Surrogate-model predictions for real and hypothetical materials:

Formula	Space group	Functional	Interband ε_2 at 5 eV
Ga2AgPd4Pt4 intermetallic	Immm, No. 71	ML-r2SCAN	5.5
Pd2Zn2Mg8Y3N4	C2/m, No. 12	ML-r2SCAN	5.6
Ba9Mg5Ti3Rh3	Cmcm	ML-r2SCAN	2.8
ScTiV2Zn intermetallic	R-3m, No. 166	ML-r2SCAN	6.4
HfAs2Pd	P4/mmm, No. 123	ML-r2SCAN	9
Y2Pt3Ag	P63/mmc	ML-r2SCAN	6.4
Mg2Pd4Bi3 intermetallic	C2/m, No. 12	ML-r2SCAN	6.6
ScNiAl3 intermetallic	Pnma, No. 62	ML-r2SCAN	10
barium gallium silicide (Ba2GaSi3)	Cm, No. 8	ML-r2SCAN	7.8
Er10Pb4C3	I4/mmm	ML-r2SCAN	9
Sc4Pt3Cu intermetallic	Im-3m, No. 229	ML-r2SCAN	15
Y2Ag5Mg12	R-3m	ML-r2SCAN	2.8
La3RuGe3	C2/m	ML-r2SCAN	9
CoY6O3S2	C2/m, No. 12	ML-r2SCAN	4.2
Ca11Sn9B10Ir3Rh	Imm2, No. 44	ML-r2SCAN	6.8
SrMg3In intermetallic	Pmma, No. 51	ML-r2SCAN	2.0